# A fitted model's guesses for known or invented materials (not calculations)

ML-HSE06 with spin-orbit coupling where it matters, averaged at 300 K, over all directions predicts that InSc2N3 (P-3m1, no. 164) has a mean hole mass in HSE06 of 0.62 mₑ.
ML-r2SCAN meta-GGA gives Sc4NiPt2 (R-3m, no. 166) a plasma frequency of 3.61 eV.
ML-r2SCAN meta-GGA predicts that LaAlSi (Pnma, no. 62) has a resistivity at 300 K of 51 μΩ cm.
ML-r2SCAN meta-GGA predicts that Ba2Cu2HfSe5(10-1) (C2/m, no. 12) has an ionization potential of 4.57 eV.
ML-r2SCAN+rVV10 predicts that melt-quenched amorphous Si–Ti–Zr–O (20.7 at.% Si, 9.7 at.% Ti, 3 at.% Zr and 66.7 at.% O) (remark: a learned potential made the glass) has a Young's modulus of 68 GPa.
ML-HSE06 hybrid DFT gives Cs5CaPbF9 (C2/c, no. 15) a predicted band gap of 6.13 eV.
ML-r2SCAN with HSE06 band edges predicts that the interface between Os and GaN(10-10) (remark: this method failed a lab check) has an electron barrier of 1.33 eV.
ML-r2SCAN meta-GGA predicts that K14Cd7Te14S (P1, no. 1) has a shear modulus of 8.3 GPa.
ML-r2SCAN meta-GGA predicts that K3LuPaPO8 (P1, no. 1) has an electronic permittivity of 3.18.
ML-r2SCAN+rVV10 gives CuGe15Te16 (Cmcm, no. 63) an energy of formation of 0.00 eV per atom.
ML-r2SCAN+rVV10 gives bilayer ZnAsS3 (remark: this method failed a lab check) a work of separation of 0.268 J/m².
ML-r2SCAN meta-GGA predicts that the interface between YS and CdTe(110) has an interface energy of -0.03 J/m².
ML-r2SCAN meta-GGA gives Ba8Hf3Ta4O24 (Amm2) a static permittivity of 43.4.
ML-r2SCAN with HSE06 band edges gives substitutional Se on the O site in CuNb3O8 (P21/c, no. 14) (in the growth limit that most favours this defect) (remark: further charges may be stable) a formation energy with Fermi level in mid gap of 3.46 eV.
ML-HSE06 hybrid DFT gives melt-quenched amorphous Si–Ta–La–O (16.7 at.% Si, 11.5 at.% Ta, 3.8 at.% La and 67.9 at.% O) (remark: a learned potential made the glass) a predicted gap with tail states of 5.18 eV.
ML-HSE06 + spin-orbit coupling gives the junction between In0.0625Al0.9375As0.6875P0.3125 and In0.25Al0.75As0.5625Sb0.4375 grown on GaAs(110) (remark: this method failed a lab check) a hole barrier from the first layer into the second of -1.06 eV.